Machine-learning estimates, not calculations

formula	system	functional	Eb (positive if bound) for (B_Hf–S_O) (q = -1) formed from B_Hf (q = -1) + S_O (q = 0) [eV]
ferroelectric orthorhombic hafnium oxide	boron-sulfur pair (B_Hf–S_O)	surrogate DFT-HSE06	1.95